In0.1875Al0.0625Ga0.75N/In0.1875Al0.6875Ga0.125N on AlN(0001)
functional: ML-HSE06 with spin–orbit coupling
remark: this method failed a lab check
valence band offset (In0.1875Al0.0625Ga0.75N relative to In0.1875Al0.6875Ga0.125N): 0.5 eV

In0.4375Al0.5625As/GaAs0.75Sb0.25 on GaAs(001)
functional: ML-HSE06 with spin–orbit coupling
remark: this method failed a lab check
valence band offset (In0.4375Al0.5625As relative to GaAs0.75Sb0.25): -0.6 eV

InP/Al0.1875In0.8125As interface (substrate: GaSb(001))
functional: ML-HSE06 with spin–orbit coupling
remark: this method failed a lab check
valence band offset (InP relative to In0.8125Al0.1875As): -0.2 eV

Al0.4375In0.5625P/Sn0.09375Si0.90625 interface (substrate: GaAs(001))
functional: ML-HSE06 with spin–orbit coupling
remark: this method failed a lab check
valence band offset (In0.5625Al0.4375P relative to Si0.90625Sn0.09375): -0.7 eV

Ge0.9375Si0.0625/In0.0625Al0.9375As0.875Sb0.125 interface (substrate: Ge(110))
functional: ML-HSE06 with spin–orbit coupling
remark: this method failed a lab check
valence band offset (Si0.0625Ge0.9375 relative to In0.0625Al0.9375As0.875Sb0.125): 0.8 eV

AlAs/GaAs0.5625P0.4375 on GaAs(110)
functional: ML-HSE06 with spin–orbit coupling
remark: this method failed a lab check
valence band offset (AlAs relative to GaAs0.5625P0.4375): -0.4 eV

Ga0.75Al0.25Sb/In0.5Al0.5As0.875Sb0.125 interface (substrate: In0.875Al0.125As(001))
functional: ML-HSE06 with spin–orbit coupling
remark: this method failed a lab check
valence band offset (Al0.25Ga0.75Sb relative to In0.5Al0.5As0.875Sb0.125): 0.6 eV

ZnTe0.375S0.625/AlSb0.1875P0.8125 interface (substrate: Ge0.90625Sn0.09375(001))
functional: ML-HSE06 with spin–orbit coupling
remark: this method failed a lab check
valence band offset (ZnS0.625Te0.375 relative to AlP0.8125Sb0.1875): -0.2 eV